crystal; functional; unrelaxed work of separation W_sep [J/m^2]
PdTe₂–1L-ZrS₂ interface; ML-r2SCAN+rVV10; 0.26
Y (101̄0)–1L-WSSe (S side down) interface; ML-r2SCAN+rVV10; 2.60